Estimates for ideal, clean interfaces

| compound | functional | remark | work of separation W_sep [J m⁻²] |
|---|---|---|---|
| zinc-blende BeTe (111)A/β-YSF (0001) interface | ML-estimated r²SCAN+rVV10 | - | 1.63 |
| cubic ScPt (111)/cubic GaAs (111)B interface | ML-estimated r²SCAN+rVV10 | this method failed a lab check: work of separation | 2.24 |
| cubic LuS (100)/orthorhombic CoAsS (010) interface | ML-estimated r²SCAN+rVV10 | this method failed a lab check: work of separation | 2.05 |
| tetragonal Ta₂Si (112)/orthorhombic SrCO₃ (100) interface | ML-estimated r²SCAN+rVV10 | this method failed a lab check: work of separation | 1.32 |